Q: What does ML-r2SCAN with HSE06's shift give for amorphous Ta86Si11Mo3 oxide (remark: a learned potential made the glass; this method failed a lab check)?
A: The predicted Tauc gap is 4.63 eV.

Task: estimate the ML-r2SCAN with HSE06's shift result for amorphous hafnium titanium zirconium aluminum oxide (Ti/(Hf+Ti+Zr+Al) = 0.14, Zr/(Hf+Ti+Zr+Al) = 0.09, Al/(Hf+Ti+Zr+Al) = 0.06) (remark: a learned potential made the glass; this method failed a lab check).
Answer: predicted Tauc gap 4.37 eV

Q: What does ML-DFT-r2SCAN give for hexagonal PtTi2 (P6_3/mmc, no. 194)?
A: The phonon-limited resistivity at 300 K is 76 μΩ cm.

Task: estimate the ML-r2SCAN+rVV10 with HSE06 band edges result for the MnSe (100)/Te (10-10) interface.
Answer: valence offset (film less substrate) -0.11 eV

Task: estimate the ML-r2SCAN+rVV10 result for Sr3In2S6 (C2/m).
Answer: hole mass 1.28 m_e

Q: What does ML-DFT-r2SCAN give for largely disordered SrTa on amorphous Al2O3 with 7 O/nm² between them (remark: a learned potential made the glass)?
A: The unrelaxed work of separation is 2.46 J/m².

Q: What does ML-DFT-r2SCAN give for tetragonal Y2AuCu2 (P4/mbm, no. 127)?
A: The plasma frequency is 4.22 eV.

Task: estimate the ML-DFT-r2SCAN result for tetragonal LaYSb2O8 (I-4, no. 82).
Answer: hole mass 5.5 m_e